# Neural-network predictions (not first-principles results)

With ML-r2SCAN meta-GGA, we obtain for Sr2Ge7O16 in R-3 a lower limit of lattice thermal conductivity of 1.40 W/mK.
With ML-r2SCAN meta-GGA, we obtain for CaNiNb4Si4 in P4/mmm (remark: probably metallic, and in good metals electrons carry most of the heat) a lower limit of lattice thermal conductivity of 1.22 W/mK.
With ML-r²SCAN+rVV10, we obtain for Cu5Te12Pd5Au3 in P4_2/mmc (remark: probably metallic, and in good metals electrons carry most of the heat) a lower limit of lattice thermal conductivity of 0.409 W/mK.
With ML-r2SCAN meta-GGA, we obtain for AlPd7 in Fm-3m (remark: probably metallic, and in good metals electrons carry most of the heat) a lower limit of lattice thermal conductivity of 0.84 W/mK.
With ML-r2SCAN meta-GGA, we obtain for Ca4Pd2PtCo in R-3m (remark: probably metallic, and in good metals electrons carry most of the heat) a lower limit of lattice thermal conductivity of 0.593 W/mK.
Calculations on BaGd2PdO5 in P4/mbm with ML-r2SCAN meta-GGA yield a lower limit of lattice thermal conductivity of 1.04 W/mK.
Calculations on Sc5Tl4 in P63/mcm with ML-r²SCAN+rVV10 (remark: probably metallic, and in good metals electrons carry most of the heat) yield a lower limit of lattice thermal conductivity of 0.561 W/mK.
With ML-r2SCAN meta-GGA, we obtain for Y7CrSn4Te8S24 in Cc a lower limit of lattice thermal conductivity of 0.505 W/mK.
Calculations on Dy3Cu3Sb4 in I-43d with ML-r2SCAN meta-GGA yield a lower limit of lattice thermal conductivity of 0.660 W/mK.
Calculations on Mg2MnRh4Zn in P4/mmm with ML-r2SCAN meta-GGA (remark: probably metallic, and in good metals electrons carry most of the heat) yield a lower limit of lattice thermal conductivity of 1.10 W/mK.
With ML-r2SCAN meta-GGA, we obtain for PdAuF6 in P2_1/c a lower limit of lattice thermal conductivity of 0.563 W/mK.
Calculations on Sr2CaTh3I12Cl6 in P-31c with ML-r²SCAN+rVV10 yield a lower limit of lattice thermal conductivity of 0.237 W/mK.
Calculations on CeZrAs2 in R-3m with ML-r2SCAN meta-GGA (remark: probably metallic, and in good metals electrons carry most of the heat) yield a lower limit of lattice thermal conductivity of 0.741 W/mK.
With ML-r2SCAN meta-GGA, we obtain for Ni2SnO4 in Pbam a lower limit of lattice thermal conductivity of 1.55 W/mK.
Calculations on Sr2CuMg4Ga3 in P-4m2 with ML-r2SCAN meta-GGA (remark: probably metallic, and in good metals electrons carry most of the heat) yield a lower limit of lattice thermal conductivity of 0.587 W/mK.
With ML-r2SCAN meta-GGA, we obtain for Mg3PdTi8 in R3m (remark: probably metallic, and in good metals electrons carry most of the heat) a lower limit of lattice thermal conductivity of 1.00 W/mK.
Calculations on Ti2Mn3Ge in R-3m with ML-r2SCAN meta-GGA (remark: probably metallic, and in good metals electrons carry most of the heat) yield a lower limit of lattice thermal conductivity of 1.28 W/mK.
With ML-r2SCAN meta-GGA, we obtain for YAl9Hf2 in P4/mmm (remark: probably metallic, and in good metals electrons carry most of the heat) a lower limit of lattice thermal conductivity of 1.09 W/mK.
With ML-r2SCAN meta-GGA, we obtain for N3Ga8 in Fd-3m (remark: probably metallic, and in good metals electrons carry most of the heat) a lower limit of lattice thermal conductivity of 1.03 W/mK.
Calculations on ScSnTe3 in P2_1/m with ML-r²SCAN+rVV10 (remark: probably metallic, and in good metals electrons carry most of the heat) yield a lower limit of lattice thermal conductivity of 0.321 W/mK.
Calculations on Ag9In4 in I4/m with ML-r2SCAN meta-GGA (remark: probably metallic, and in good metals electrons carry most of the heat) yield a lower limit of lattice thermal conductivity of 0.514 W/mK.
Calculations on Y2AuSi in Amm2 with ML-r2SCAN meta-GGA (remark: probably metallic, and in good metals electrons carry most of the heat) yield a lower limit of lattice thermal conductivity of 0.682 W/mK.
With ML-r2SCAN meta-GGA, we obtain for AuGe2 in Pnnm (remark: probably metallic, and in good metals electrons carry most of the heat) a lower limit of lattice thermal conductivity of 0.528 W/mK.
Calculations on Hf4AlGeO2 in P63/mmc with ML-r2SCAN meta-GGA (remark: probably metallic, and in good metals electrons carry most of the heat) yield a lower limit of lattice thermal conductivity of 0.94 W/mK.